Estimated by a model fitted to DFT

C-type Y2O3, nearest-neighbor pair of a Mn atom at an interstitial site and a Fe_i interstitial / ML-predicted HSE06 (remark: shallow levels aren't counted) / ε(+3/+2) − E_V: 2.35 eV
wurtzite ZnO, 1NN complex of a single N interstitial with a single Sc atom replacing Zn / surrogate HSE06 / binding energy (positive if they attract) (Sc_Zn(+1) + N_i(-1) → Sc_Zn–N_i(0)): 1.14 eV
w-AlN, 1NN complex of a single Mn atom replacing Al with a single Fe atom replacing Al / surrogate HSE06 (remark: shallow levels aren't counted) / depth of the 0/-1 level below the CBM: 3.36 eV
sinoite (Si2N2O), complex of indium at a silicon site and a nitrogen atom occupying an oxygen site / ML-predicted HSE06 / binding energy (attraction positive) for In_Si(0) + N_O(0) → In_Si–N_O(0): 0.94 eV
monoclinic ZrO2, Ni_i-O_i pair / ML-predicted HSE06 / binding energy (positive if they attract) (Ni_i(0) + O_i(-2) → Ni_i–O_i(-2)): 0.47 eV
rutile SnO2, interstitial Mo atoms in charge state +1 / ML-estimated HSE06 / migration energy: 1.34 eV
β-Si3N4, nearest-neighbour configuration of an extra Li atom between lattice sites and the O-on-N substitution / estimated HSE06 / pair binding energy for a Fermi level at the valence band's top: -0.89 eV
fluorite CaF2, V_F defect in the first coordination shell of the Si_Ca substitutional defect / ML-estimated HSE06 / binding energy (Fermi level at mid-gap): -0.37 eV